Machine-learning estimates, not calculations

ML-estimated HSE06 gives Li on Hf's site next to interstitial Cu in monoclinic HfO2 a pair binding energy (Li_Hf(-3) + Cu_i(+2) → Li_Hf–Cu_i(-1)) of 2.9 eV.